Estimates, from a fitted model

Columns: ML-estimated a lattice parameter [angstroms]; ML-estimated total thermal conductivity [W/m·K]; ML-estimated polycrystalline bulk modulus [GPa]; ML-estimated melting temperature [K]
Au₆Si₅ (P6₃/mcm, #193) | 5.370, 26.0, 120, 900
AlCu₃ (Pm-3m, #221) | 3.840, 153, 130, 1300
Bi₁.₉Cr₀.₁Te₃ (R-3m, #166) | 4.391, 1.25, 34, 867
Cl₆Cs₂S (Fm-3m, #225) | 10.41, 0.67, 13, 773
BO₇TaZn₃ (P-6, #174) | 8.09, 1.94, 130, 1542
CeCu₂Si₀.₈₅Ge₁.₁₅ (I4/mmm, #139) | 4.143, 15.4, 100, 1572
Pb₂SbScSe₆ (Fm-3m, #225) | 6.50, 0.60, 43, 1121
VFe₁.₀₅Sb₀.₈As₀.₂ (F-43m, #216) | 5.947, 9.5, 130, 1555
TiCu₀.₂Ni₀.₈F₆ (Fm-3m, #225) | 6.79, 2.36, 34, 1084
Br₃Nd₃O₆W (P6₃/m, #176) | 9.28, 1.30, 90, 1672
PbTbV (F-43m, #216) | 5.616, 3.06, 75, 1597
Cu₂PbPr (Fm-3m, #225) | 6.87, 18.6, 75, 1225
NdIn3Au (I4mm) | 4.637, 29.9, 71, 1201
Al₃IrTb₁₀ (P6₃/mmc, #194) | 9.28, 0.94, 56, 1360
CeSn3Ru (I4mm) | 5.208, 9.3, 80, 1370
Mn3Ru0.83Rh0.17Sn (P213) | 6.095, 4.08, 110, 1404